These calculated values have been blurred a little, so none is exact

According to approximate HSE06, the W_Hf-Zr_Hf pair in monoclinic HfO2 has a binding energy (positive if they attract) (between neutral defects) of -0.24 eV.